Machine-learned estimates follow: all values approximate what the named method would give, and none is a calculation or measurement. Some random noise has been added.

In ML-estimated HSE06, the Eb (neutral defects, energy released on pairing) associated with a Ge–Cr defect pair (Ge(Si)–Cr(Si)) in diamond cubic elemental silicon (Fd-3m, #227) is about 0.3 eV.
The ML-estimated r²SCAN prediction for the interfacial work of separation of the Bi(0001)/wurtzite-type ZnO(10-10) boundary decorated with Cl at a coverage of 0.86 ML (remark: not checked against measurements) is 0.43 J/m².
ML-estimated HSE06 predicts the E_bind (neutral pair from neutral constituents, isolated defects minus complex) for a complex of a sodium interstitial and vanadium substituting for silicon in zinc blende Si0.5Ge0.5 (F-43m, ordered alloy) to be about 0.73 eV.
According to ML-estimated HSE06, the binding energy Eb (neutral defects, isolated defects minus complex) for the (P_Ge + Ti_i) complex in α-Ge equals 0.61 eV.
Going by ML-estimated HSE06, the capture energy (drop in energy on adding one neutral interstitial to the neutral cluster) for a dopant-vacancy complex of composition TeV in diamond cubic silicon with a single Na interstitial attached should be about 2.47 eV.
This section concerns the defect in diamond-cubic Ge (Fd-3m) made by adding an extra Cr atom between lattice sites to a vacancy whose nearest neighbours include four Zn (remark: all defects neutral), whose interstitial-to-cluster binding energy in ML-estimated HSE06 is about 1.9 eV.
Checked the ML-estimated r2SCAN+rVV10 interfacial work of separation (both surfaces relaxed, impurity retained by the one that binds it more strongly) for Pd(111) bonded to HfO2(210) (polar orthorhombic hafnia type) with 2.6e14 atoms/cm² of B in between (remark: this method failed a lab check: a work of adhesion's change between two substrates) and got 1.3 J/m².
Modelling Pd(111) on wurtzite-type BeO(10-10) with P at a coverage of 0.55 ML between them (remark: this method failed a lab check: a work of adhesion's change between two substrates) with ML-estimated r2SCAN+rVV10, one finds that the relaxed work of separation (cost per unit area of detaching the film, with the impurity on the more favourable face) is 0.5 J/m².
ML-estimated r²SCAN | Al occupying one Si site at the junction of Li (bcc) and Si(001) (remark: an idealized interface) | interfacial dopant segregation energy | -1.66 eV
The ML-estimated HSE06 prediction for the binding energy (positive if they attract) (between neutral defects) of a gallium-on-silicon substitution neighboring a rhenium-on-germanium substitution in zinc-blende Si0.5Ge0.5 (an ordered alloy) is about -0.4 eV.
The interface segregation energy (lowest-energy interface site minus semiconductor bulk site) for Zn at a site normally held by Si at the Cr3Si/SiGe(001) interface (remark: an idealized interface), according to ML-estimated r²SCAN, is -1.59 eV.
Checked the ML-estimated HSE06 complex binding energy (neutral defects, > 0 is attractive) for a complex of an interstitial vanadium atom and an interstitial Au atom in diamond-cubic Ge (#227) and got about 1.4 eV.
